crystal	space group	functional	ρλ [×10⁻¹⁶ Ω m²]
Sc2AuPt	P21/m	ML-r²SCAN	15.3